Values estimated by a neural network for real and hypothetical materials (not simulated directly)

We ran ML-HSE06 on the (310) surface of Ga2TaO5 (I4/m) (from the bulk band edges) and found that its ionization energy is 6.57 eV.
When the (111) surface of BaMg2F8 (Pmmn, No. 59) (from the bulk band edges) is calculated with ML-HSE06, the ionization energy is 10.14 eV.